Gd2OSe2 (Cmc21)
functional: ML-r2SCAN+rVV10
mh: 0.88 m0

Ca2Zr8ZnO18 (P21/c), Vac_O migration, ion charge: -2, path: the easiest
functional: ML-HSE06 on a learned potential's paths
migration energy barrier: 1.11 eV

RbErW2O8 (C2/c), (110) surface, from the bulk band edges
functional: ML-r²SCAN
remark: 4f levels left out
valence band maximum below the vacuum level: 7.07 eV

Mn2V3O8 (Pca21)
functional: ML-r2SCAN+U and HSE06
low-frequency dielectric constant: 23.6

a-Si0.59Ta0.31La0.1Ox
functional: an ML model of a learned potential
specific mass: 4.17 g cm⁻³

yttrium (P63/mmc), dilute limit of Cr doping
functional: ML-r²SCAN
ΔH_sol (elemental solute reference): 0.89 eV

Zn2Ge3O8 (Cc)
functional: ML-r²SCAN
remark: without LO-TO splitting
highest Γ-point phonon frequency: 769 cm⁻¹

Y2GeCl2 (P-3m1), (01-13) surface
functional: ML-r2SCAN+rVV10
valence band maximum below the vacuum level: 4.15 eV

film of amorphous Hf0.4Ti0.6O2 on WS2 monolayer
functional: ML-r2SCAN with hybrid band edges
remark: a learned potential made the glass; this method failed a lab check
Ec(Ti0.6Hf0.4O2) - Ec(WS2): 0.50 eV

Mg2TiIr3 (P-3m1), (11-22) surface
functional: ML-r²SCAN
work function Φ: 4.14 eV

amorphous Al54Sc46 oxynitride with 72% N
functional: ML-r2SCAN+rVV10
remark: a learned potential made the glass
energy of formation: -2.08 eV/atom

Tl2Li2USe4 (C2/m)
functional: ML-r2SCAN+rVV10
mh: 3.4 m0

MgSb4Te7 (P-3m1), neutral Vac_Te, Te-rich limit
functional: ML-r2SCAN+rVV10
ΔEf: 1.56 eV

copper zinc germanium sulfide (I-4), one copper and one zinc atom with their lattice sites swapped, charge: 0
functional: ML-r²SCAN
site-exchange energy for two neighboring atoms: 0.25 eV

AlGaN2(0001) contacted by ScNi2Ga
functional: ML-r²SCAN
interface energy per unit area: 0.39 J/m2

amorphous Lu0.8Ti0.2O1.6 on GaN
functional: ML-r2SCAN with hybrid band edges
remark: a learned potential made the glass; this method failed a lab check
Ec(Lu0.8Ti0.2O1.6) - Ec(GaN): 1.39 eV

La3C4 (P4/mmm), (212) surface
functional: ML-r²SCAN
work function Φ: 2.39 eV

BiOI monolayer contacted by NiSi2(110)
functional: ML-r2SCAN+rVV10
Wad (unrelaxed): 0.29 J/m2

AlAs0.1875Sb0.8125/In0.1875Ga0.8125Sb on GaSb(001)
functional: ML-HSE06 + spin-orbit coupling
remark: this method failed a lab check
Ec(In0.1875Ga0.8125Sb) - Ec(AlAs0.1875Sb0.8125): -0.44 eV

Fe3Zn (Cmmm), (021) surface
functional: ML-r²SCAN
surface energy γ: 2.14 J/m2

Li7Ba2CuN4 (Imm2)
functional: ML-r2SCAN+rVV10
CBM effective mass: 0.48 m0

Os3Ir (I4/mmm)
functional: ML-r²SCAN
B0: 367 GPa

PtSe2 monolayer contacted by TiC(100)
functional: ML-r2SCAN+rVV10 with HSE06 band edges
remark: this method failed a lab check
electron injection barrier: 0.65 eV

V3N (P6322), (21-31) surface
functional: ML-r²SCAN
surface energy γ: 2.85 J/m2

two-layer TaRuS4
functional: ML-r2SCAN+rVV10
remark: this method failed a lab check
interlayer separation energy: 0.364 J/m2

Ca5Sc2InH13 (P-3m1), (10-10) surface
functional: ML-r²SCAN
work function Φ: 2.42 eV

P6/mmm LaCu2(10-11) on F-43m CuI(110)
functional: ML-r2SCAN+rVV10 with HSE06 band edges
remark: this method failed a lab check
electron injection barrier: 1.24 eV

TiRe3O8 (Immm)
functional: ML-r²SCAN
ΔEf: -1.97 eV/atom

KNaNbOF5 (P4/nmm)
functional: ML-r²SCAN
CBM effective mass: 22.4 m0

c-BN(110) contacted by Re2P
functional: ML-r2SCAN with HSE06 band edges
remark: this method failed a lab check
electron injection barrier: 3.17 eV

CsScNb2O7 (P-1)
functional: ML-r²SCAN
optical dielectric constant calculated with r2SCAN: 3.81

junction between GaP and GaAs, coherently strained to (001)-oriented In0.1875Al0.8125As0.0625P0.9375
functional: ML-HSE06 + spin-orbit coupling
remark: this method failed a lab check
Ec(GaAs) - Ec(GaP): 0.00 eV